Q: What does ML-HSE06 + SOC give for the Al0.75Ga0.25Sb/In0.8125Ga0.1875As interface on GaSb(001) (remark: this method failed a lab check)?
A: The conduction-band offset (In0.8125Ga0.1875As minus Al0.75Ga0.25Sb) is -1.38 eV.

Q: What does ML-r2SCAN+D4 give for Na5LuMo4O16(101) surface [Pm]?
A: The ionization potential (IP) is 6.76 eV.

Task: estimate the ML-HSE06 + SOC result for the In0.1875Ga0.8125As0.5Sb0.5/Ge interface on InP(110) (remark: this method failed a lab check).
Answer: conduction-band offset (Ge minus In0.1875Ga0.8125As0.5Sb0.5) -0.40 eV

Q: What does ML-r2SCAN with HSE06's shift give for a-In53Sb47 (remark: a learned potential made the glass; this method failed a lab check)?
A: The estimated optical band gap Eg from the Tauc plot is 0.33 eV.